Estimates, from a fitted model

# ML-estimated total thermal conductivity [W/mK]; ML-estimated highest zone-center phonon frequency [cm⁻¹]; ML-estimated melting temperature [kelvin]
cubic Ca₂.₉₄Fe₀.₀₆Al₂Si₃O₁₂H₀.₂₈ (Ia-3d, #230) is 6.3 1111 1922
As₆Ga₂Yb₅ is 2.0 231 1588
Bi₂Cl₃I₆K₃ is 0.28 216 754
Te4Br2O3 is 1.3 567 687
BrHoO is 3.4 517 1703
Cu₃NbS₃.₇Se₀.₃ is 3.2 434 1392
LaO₁₃Pd₂SbSe₆ is 2.1 802 958
ClH₂InO₂ is 2.6 2665 874
Sm4ZnO7 is 2.2 627 2181
Sc0.93Dy0.07BO3 is 12 1311 1873
F₈GdLi₂Y is 3.7 487 1148
BrCl₅ is 1.0 485 189
monoclinic GaGe₃Sr₃ (P2₁/c, #14) is 2.4 244 1256
RbSrF3 is 2.4 324 1373
ORuSe₂Tb is 1.9 481 1518
Zn0.95Sc0.05O is 14 585 2023
AsErNi is 5.4 207 1761
Zr₀.₇Si₀.₃S₂ is 3.2 532 1480
cubic Ba₀.₇₄Cd₀.₂₆Se (F-43m, #216) is 1.1 167 1622
CeGa2Pt4 is 15 243 1634
Ba5Pt2Se9 is 0.76 220 1396
Ba0.8Ge0.2S is 1.0 286 1622
Fe₂O is 11 490 1463
Cd₀.₈₅Ba₀.₁₅F₂ is 1.5 407 1246